Estimates, from a fitted model

# ML-estimated bulk modulus B [gigapascals]; ML-estimated average atomic volume [Å³ per atom]
MnAsS3 | 32.0 21.2
Ba2GeO4 | 74 17.03
Zr2H | 106 16.27
YbCd2Bi2 | 43.5 29.5
TbCrGa4 | 91 17.53
Sc6Cu9C6S20 | 55 18.20
V0.93Cr0.07 (Im-3m, #229) | 168 13.63
ClCuYb | 43.5 21.5
ordered Ga0.7Al0.3 | 65 18.38
Hf0.5Sm0.5 | 57 27.7
CaSbO3 (R3) | 110 13.69
Ga2(FeSi)3 | 149 12.76
Sc0.5O1.16F2.84 | 12.4 14.42
FeIrGe | 199 13.67
Sr2FePt3S9 | 53 21.3
Cu2SiO4 | 96 10.56
Fe1.2Cr1.8C2 | 257 9.04
Cr2H4O9Zn | 41.9 10.87
K2Sr(CO3)2 | 40.9 14.65
ZnBiO2I | 43.8 20.6
NaSi0.7Ge0.3 | 25.7 24.3
Ti3Si0.2Ge0.8C2 | 182 12.21
Fe4B2O9 | 194 9.44
OsBiTe | 106 23.2